# Estimates from a network trained on simulations for possibly hypothetical materials (not simulated directly)

[ML-r2SCAN+rVV10] Mg7AgSe4 (P4/nbm): estimated electronic band gap = 0.0 eV
[ML-r2SCAN meta-GGA] Mg11(GeN2)2N6 (P42/mnm): electron band mass = 0.25 mₑ
[ML-r2SCAN meta-GGA] indium in palladium at 400 K: Gibbs free energy of grain boundary segregation = -0.1 eV
[ML-r2SCAN meta-GGA] amorphous SiO2–HfO2 dielectric stack incorporating a layer of B–Mo–O with cation fractions of 50% B and 50% Mo (remark: a learned potential made the glass; this method failed a lab check; the HfO2 is largely crystalline): ΔV_th = -0.22 V
[ML-r2SCAN with HSE06's shift] melt-quenched amorphous Se0.57As0.22Ga0.21 (remark: a learned potential made the glass; this method failed a lab check): estimated optical band gap (Tauc) = 1.5 eV
[ML-r2SCAN meta-GGA] fluorine in copper at 500 K: Gibbs free energy of grain boundary segregation = -1.0 eV
[ML-r2SCAN, quasi-harmonic to first order] ordered CaAl2Si1.75Sn0.25 (P-4): r²SCAN orientation-averaged coefficient of linear thermal expansion at room temperature = 12 ppm/°C
[ML-HSE06 + SOC] AlxGa1−xP (x = 0.1875)/InP on GaAs(110) (remark: this method failed a lab check): conduction band offset of the second layer with respect to the first layer = -0.2 eV
[ML-r2SCAN with HSE06 band edges] Be5Au/Si (111) interface, with B segregated at the interface (remark: this method failed a lab check): barrier height Φ_Bn = 0.8 eV
[ML-HSE06 + SOC] GaAs/ZnTe on AlAs0.625Sb0.375(110) (remark: this method failed a lab check): conduction band offset of the second layer with respect to the first layer = 1.2 eV
[ML-r2SCAN+rVV10] RhNi3Sb8 (P2/m), (110) face: electron work function = 4.7 eV
[ML-r2SCAN+rVV10] amorphous In44Ga33Sn12Zn11 oxide (remark: a learned potential made the glass): Young's modulus = 112 GPa
[an ML model of the study of a defect (r2SCAN, against HSE06's band edges)] Ag3Cu3P2S8 (P1), Sr atom occupying an Ag lattice site (remark: further charges may be stable): defect formation energy at mid-gap under the most favorable growth conditions = 1.8 eV
[ML-r2SCAN meta-GGA] selenium in copper at 750 K: Gibbs free energy of grain boundary segregation = -0.8 eV
[ML-r2SCAN meta-GGA] Hf2VZnPd2O2 (Im-3m), (411) surface: *OH adsorption energy ΔE from r2SCAN = -2.1 eV
[ML-r2SCAN+rVV10] amorphous Nb94Zr6 oxide (remark: a learned potential made the glass): Young's modulus = 67 GPa